TaRh6In5 (#65), neutral Rh vacancy defect (VRh), Rh-rich limit
functional: ML-DFT-r2SCAN
energy of formation: 1.12 eV